Learned estimates of DFT results for known or invented materials.

According to ML-r2SCAN with hybrid band edges, 4H-SiC covered by a-Ba0.6Hf0.4O1.4 (remark: a learned potential made the glass; this method failed a lab check) has a conduction band offset (Ba0.6Hf0.4O1.4 relative to 4H-SiC) of 0.16 eV. According to ML-r2SCAN with hybrid band edges, single-layer MoSe2 covered by a-Al0.9Nb0.1O1.6 (remark: a learned potential made the glass; this method failed a lab check) has a conduction band offset (Al0.9Nb0.1O1.6 relative to MoSe2) of 1.41 eV. According to ML-r2SCAN with hybrid band edges, GaP covered by a-Mg0.7Ta0.3O1.45 (remark: a learned potential made the glass; this method failed a lab check) has a conduction band offset (Mg0.7Ta0.3O1.45 relative to GaP) of 1.38 eV. According to ML-r2SCAN with hybrid band edges, GaN covered by a-Ti0.9Hf0.1O2 (remark: a learned potential made the glass; this method failed a lab check) has a conduction band offset (Ti0.9Hf0.1O2 relative to GaN) of 0.65 eV. According to ML-r2SCAN with hybrid band edges, amorphous Zn0.6Ti0.4O1.4 on monolayer MoSe2 (remark: a learned potential made the glass; this method failed a lab check) has a conduction band offset (Zn0.6Ti0.4O1.4 relative to MoSe2) of 1.15 eV. According to ML-r2SCAN with hybrid band edges, GaN covered by a-Mn2B2O7 (remark: a learned potential made the glass; this method failed a lab check) has a conduction band offset (Mn2B2O7 relative to GaN) of 1.09 eV. According to ML-r2SCAN with hybrid band edges, GaAs covered by a-Nb0.9Ge0.1O2.45 (remark: a learned potential made the glass; this method failed a lab check) has a conduction band offset (Nb0.9Ge0.1O2.45 relative to GaAs) of 0.58 eV. According to ML-r2SCAN with hybrid band edges, GaN covered by a-P0.7N0.3O2.5 (remark: a learned potential made the glass; this method failed a lab check) has a conduction band offset (P0.7N0.3O2.5 relative to GaN) of 3.72 eV. At the ML-r2SCAN with hybrid band edges level, GaN covered by a-Ca2Tb2O5 (remark: a learned potential made the glass; this method failed a lab check; 4f levels left out) shows a conduction band offset (Ca2Tb2O5 relative to GaN) of 1.21 eV. At the ML-r2SCAN with hybrid band edges level, InGaP2 covered by a-Hf2Ta2O9 (remark: a learned potential made the glass; this method failed a lab check) shows a conduction band offset (Hf2Ta2O9 relative to InGaP2) of 1.56 eV. At the ML-r2SCAN with hybrid band edges level, InP covered by a-Ti0.6Sc0.4O1.8 (remark: a learned potential made the glass; this method failed a lab check) shows a conduction band offset (Ti0.6Sc0.4O1.8 relative to InP) of 1.56 eV. According to ML-r2SCAN with hybrid band edges, Ge covered by a-Ga0.6Y0.4O1.29N0.14 (remark: a learned potential made the glass; this method failed a lab check) has a conduction band offset (Ga0.6Y0.4O1.29N0.14 relative to Ge) of 1.36 eV. At the ML-r2SCAN with hybrid band edges level, single-layer WS2 covered by a-Mg0.6Ta0.4O1.16N0.29 (remark: a learned potential made the glass; this method failed a lab check) shows a conduction band offset (Mg0.6Ta0.4O1.16N0.29 relative to WS2) of 1.88 eV. At the ML-r2SCAN with hybrid band edges level, GaN covered by a-Al0.9Y0.1O1.5 (remark: a learned potential made the glass; this method failed a lab check) shows a conduction band offset (Al0.9Y0.1O1.5 relative to GaN) of 2.41 eV. At the ML-r2SCAN with hybrid band edges level, 4H-SiC covered by a-Zn0.7Ge0.3O1.3 (remark: a learned potential made the glass; this method failed a lab check) shows a conduction band offset (Zn0.7Ge0.3O1.3 relative to 4H-SiC) of -1.15 eV. At the ML-r2SCAN with hybrid band edges level, amorphous In2Si2O7 on GaAs (remark: a learned potential made the glass; this method failed a lab check) shows a conduction band offset (In2Si2O7 relative to GaAs) of 0.31 eV.